At the ML-DFT-r2SCAN level, krypton (P6₃/mmc, no. 194) (for T = 300 K) shows a percent 4-phonon contribution to τ⁻¹ of heat-carrying phonons of 29.3.